* RuZn$_3$ on an α-Ga$_2$O$_3$(0001) substrate: ML-r2SCAN meta-GGA interfacial energy γ 1.08 J m⁻²
* Pt$_3$Ga on a c-BN(001) substrate: ML-r2SCAN meta-GGA interfacial energy γ 4.15 J m⁻²